Machine-learning estimates, not calculations

With ML-estimated r2SCAN+rVV10, we obtain for cubic lithium (100) grown on monoclinic yttrium tantalate (11-1) (remark: this method failed a lab check: work of separation) an interfacial work of separation of 1.05 J m-2.
Calculations on P6/mmm TiB2(10-11) on P63/mmc WS2(0001) with ML-estimated r2SCAN+rVV10 (remark: this method failed a lab check: work of separation) yield an interfacial work of separation of 0.63 J m-2.
With ML-estimated r2SCAN+rVV10, we obtain for Fm-3m ScSb(100) on I4/mmm Na4OI2(001) (remark: this method failed a lab check: work of separation) an interfacial work of separation of 0.25 J m-2.
Calculations on cubic cesium (100) grown on hexagonal carbon (0001) with ML-estimated r2SCAN+rVV10 yield an interfacial work of separation of 0.37 J m-2.